Predictions of a model fitted to DFT for real and hypothetical materials (not first-principles results):

Calculations on AgCa4AlAs4 in P21 with ML-r2SCAN meta-GGA yield a bulk modulus of 51 GPa.
Calculations on Al5CuSe8 in No. 5 with ML-r2SCAN meta-GGA yield a bulk modulus of 46 GPa.
Calculations on TiSi3 in No. 129 with ML-r2SCAN meta-GGA yield a bulk modulus of 130 GPa.
Calculations on TiVMn4 in No. 216 with ML-r2SCAN meta-GGA yield a bulk modulus of 83 GPa.
With ML-r2SCAN+rVV10, we obtain for Cs8WAs14O4 in No. 5 a bulk modulus of 12 GPa.
Calculations on Sc5PdZn6 in No. 65 with ML-r2SCAN meta-GGA yield a bulk modulus of 91 GPa.
Calculations on CaLaLiMoO6 in Pc with ML-r2SCAN+U yield a bulk modulus of 108 GPa.
With ML-r2SCAN meta-GGA, we obtain for TaMn6Pd in No. 38 a bulk modulus of 102 GPa.